1. ordered In₀.₅Sc₀.₅N (space group Pmc2₁), N vacancy defect (v_N): ML-DD-RSH-CAM (remark: further charges may be stable) (+/0) level relative to the valence band maximum 2.6 eV
2. Rb₅AgP₂ (space group Immm), Si on the Rb site (Si_Rb): ML-HSE06 (remark: further charges may be stable) (+/0) level relative to the valence band maximum 0.9 eV
3. Ca₂ZnN₂ (space group I4/mmm), antisite Zn on the N sublattice (Zn_N): ML-r2SCAN with HSE06 band edges (remark: further charges may be stable) (+/0) level relative to the valence band maximum 1.2 eV
4. La₃Ag₃Bi₄ (space group I4̄3d), Sc on the Ag site (Sc_Ag): ML-r2SCAN+rVV10 with HSE06 band edges (remark: further charges may be stable) (+/0) level relative to the valence band maximum 0.5 eV